Estimates from a network trained on simulations

With an ML model of a learned potential, we obtain for Al<sub>29.6</sub>Y<sub>3.9</sub>La<sub>3.2</sub>Si<sub>2.8</sub>O<sub>60.6</sub> glass a mass per unit volume of 3.50 g/cm^3.

With ML-r2SCAN+U and HSE06, we obtain for Sc3Cr2InGe3O15 (P21) a high-frequency relative permittivity of 4.06.

Calculations on a (010)-oriented surface of LiNa<sub>5</sub>Ti<sub>12</sub>O<sub>30</sub> (Amm2) with ML-r²SCAN yield a specific surface energy of 0.66 J/m^2.

With ML-r2SCAN+rVV10, we obtain for Rb<sub>3</sub>ZnGa<sub>3</sub>Te<sub>4</sub>O<sub>3</sub> (C2/m) a hole effective mass of 0.87 m_0.

With ML-HSE06 with spin–orbit coupling, we obtain for In0.8125Ga0.1875P/InAs on InAs(110) (remark: this method failed a lab check) a valence band offset E<sub>v</sub>(first layer) − E<sub>v</sub>(second layer) of -0.20 eV.

Calculations on the Ga<sub>0.0625</sub>Al<sub>0.9375</sub>As/Ga<sub>0.125</sub>Al<sub>0.875</sub>Sb heterojunction grown on In<sub>0.125</sub>Al<sub>0.875</sub>As(001) with ML-HSE06 with spin–orbit coupling (remark: this method failed a lab check) yield a conduction band offset E<sub>c</sub>(second layer) − E<sub>c</sub>(first layer) of -0.03 eV.

With ML-r²SCAN, we obtain for La<sub>3</sub>ScAl<sub>8</sub>MoAu<sub>3</sub> (P4/mmm) a ΔH<sub>f</sub> of -0.56 eV/atom.

With ML-r2SCANh, we obtain for ZnAl2SnP4 (I-4) a low-frequency dielectric constant of 10.5.

With ML-r2SCAN+U+rVV10, we obtain for Cs<sub>4</sub>K<sub>2</sub>MgMnGe<sub>4</sub>Br<sub>18</sub> (R3) an electron effective mass m* of 0.67 m_0.

With ML-r²SCAN, we obtain for a (100)-oriented surface of Zn<sub>3</sub>P (I-4) a specific surface energy of 0.61 J/m^2.

With ML-r²SCAN, we obtain for Mg<sub>4</sub>Ba<sub>2</sub>Al<sub>3</sub> (C2/m) an intraband plasma frequency of 3.08 eV.

With ML-r²SCAN, we obtain for the amorphous SiO<sub>2</sub>/HfO<sub>2</sub> interface modified by an oxide layer of 75 at.% Sr and 25 at.% U on a cation basis (remark: a learned potential made the glass; this method failed a lab check; the HfO2 is largely crystalline) a gate threshold voltage shift of -0.749 V.